# Predictions of a model fitted to DFT for known or invented materials

ML-HSE06 run on triclinic Lu4Bi7O16 (lutetium bismuth oxide) (#2) finished: predicted band gap = 0.84 eV
ML-r2SCAN+rVV10 with HSE06 band edges run on ThO2(110) (fluorite structure) with a CuAu(101) overlayer finished: electron barrier = 3.58 eV
ML-r2SCAN+rVV10 run on Si0.83Y0.17O1.441N0.316 glass (remark: a learned potential made the glass) finished: density = 2.97 g/cm³
ML-r2SCAN run on CuHg2GaS4 (I-42m) finished: energy of formation = -0.44 eV/atom
ML-r2SCAN run on orthorhombic InZr6BN2 (#51) (remark: without LO-TO splitting) finished: top optical phonon = 626 cm-1
ML-r2SCAN+rVV10 run on rhombohedral Al4As2Se3 (#166), (20-25) surface finished: ionization energy = 5.63 eV
ML-r2SCAN run on tetragonal LaRhPdP2 (lanthanum rhodium palladium phosphide) (#129) finished: bulk modulus = 146 GPa
an ML model of the study of adsorption in HSE06 (starting from r2SCAN+rVV10's structures) run on monoclinic Ba-Ag-Pd-Pt compound Ba16Ag4PdPt (#12), (010) surface finished: adsorption energy of S by HSE06 = -3.01 eV
an ML model of the study of adsorption in HSE06+D4 (starting from r2SCAN+rVV10's structures) run on Rb3Co7O12 (C2/m), (001) surface finished: adsorption energy of CO by HSE06+D4 = -0.90 eV
ML-r2SCAN run on orthorhombic BaTcO3 (barium technetium oxide) (#62) finished: shear modulus = 71 GPa
ML-r2SCAN+rVV10 run on (ZnO)0.86(ZrO2)0.14 glass (remark: a learned potential made the glass) finished: density = 5.53 g/cm³
ML-GW (G0W0 from HSE06) run on orthorhombic Ga5Sb3Te3 (#25) finished: predicted band gap = 0.93 eV